Machine-learning estimates for materials that may not exist (not first-principles results)

ML-r2SCAN run on Ba2P2As2N (space group Amm2) finished: bulk over shear modulus = 1.96
ML-r2SCAN run on MgY₄O₇ (space group #12) finished: estimated least direct gap with spin-orbit coupling = 4.21 eV
ML-r2SCAN run on GaLiNa₂AsP (space group #43) finished: total infrared intensity = 1829 km/mol
ML-r2SCAN+rVV10 with HSE06 band edges run on Ag2CdSiTe2Se2 (space group Fmm2), Ag vacancy, in the growth that favours it most (remark: further charges may be stable) finished: formation energy with Fermi level at valence band top (charge 0) = 0.42 eV
ML-r2SCAN run on GaCaSbO (space group #186) finished: largest longitudinal e = 0.60 C/m²
ML-r2SCAN and HSE06 run on Th₂SnBaO₇ (space group #2) finished: total infrared intensity = 9673 km/mol
ML-r2SCAN + SOC run on Mn₆TlSe₄Br₅ (space group #87) finished: conduction spin splitting = 0.0 meV
ML-r2SCAN+rVV10 run on SiGe(110) with a Cs₂PtC₂(101̄0) overlayer finished: interface dipole = -3.02 eV
ML-r2SCAN+rVV10 run on B₂H₈MnS₁₀ (space group #4) finished: mean sound speed = 2.18 km/s
ML-r2SCAN shifted to the HSE06 gap run on RaO₂ (space group #136) finished: refractive index at 589 nm (along c) = 1.87
ML-r2SCAN+U run on ZnHgCuF₆ (space group #102) finished: distance to the next conduction band of its spin = 0.05 eV
ML-r2SCAN run on Na4Y6Ir3Rh3 (space group R3) finished: interband ε2 (1.5 eV) = 21.1